Estimated by a model fitted to DFT

Im-3m Na(110) on P-31c Ti6O(10-10) by ML-estimated r²SCAN+rVV10 => work per unit area to separate the interface into two free surfaces 1.06 J/m2
Hf5Si3(10-10)/Mg2Ge(110) by ML-estimated r²SCAN+rVV10 (remark: this method failed a lab check: work of separation) => work per unit area to separate the interface into two free surfaces 2.61 J/m2